Approximate values from a learned model for materials that may not exist (not simulated directly)

Rh(111)/La-ended La2SiO5(010) stack; ML-r²SCAN+rVV10 (remark: this method failed a lab check); separation work: 1.17 J m⁻²
Au(111)/TiN(001) stack; ML-r²SCAN+rVV10 (remark: this method failed a lab check); separation work: 1.74 J m⁻²
Mo(110) on CoSi2(110) (fluorite structure); ML-r²SCAN+rVV10 (remark: this method failed a lab check); separation work: 4.69 J m⁻²
TiN(001)/WO2(100) stack; ML-r²SCAN+rVV10 (remark: this method failed a lab check); separation work: 1.64 J m⁻²
TiAl(101)/ZrC(110) stack; ML-r²SCAN+rVV10 (remark: this method failed a lab check); separation work: 4.28 J m⁻²
Al(001)/LaScO3(010) stack; ML-r²SCAN+rVV10 (remark: this method failed a lab check); separation work: 1.51 J m⁻²
Cr(110)/HfSi2(101) stack; ML-r²SCAN+rVV10 (remark: this method failed a lab check); separation work: 3.76 J m⁻²
Cu(001)/ScPO4(100) stack; ML-r²SCAN+rVV10 (remark: this method failed a lab check); separation work: 0.70 J m⁻²
Pb(111)/LaOCl(001) stack; ML-r²SCAN+rVV10 (remark: this method failed a lab check); separation work: 0.26 J m⁻²
CuZn(110)/CaTiO3(100) stack; ML-r²SCAN+rVV10 (remark: this method failed a lab check); separation work: 0.84 J m⁻²
K(110)/Ni2Si(101) stack; ML-r²SCAN+rVV10 (remark: this method failed a lab check); separation work: 1.29 J m⁻²
Ir(111)/S-ended Ti2SC(0001) stack; ML-r²SCAN+rVV10 (remark: this method failed a lab check); separation work: 2.06 J m⁻²